Estimates from a network trained on simulations for materials that may not exist (not first-principles results)

[ML-r2SCAN meta-GGA] Sr3Ge6O9N4 (space group P3): mean polar LO phonon energy = 41.1 meV